According to ML-DFT (r2SCAN), the strontium–titanium anti-site defect pair in rhombohedral SrTiO₃ in R3c, no. 161 (charge: 0) has a formation energy of a pair of neighbouring anti-site defects of 5.28 eV.

According to ML-DFT (r2SCAN), dilute-limit Si incorporation in hexagonal Ir in P6₃/mmc, no. 194 has a heat of solution with respect to the pure elemental solute of -0.49 eV.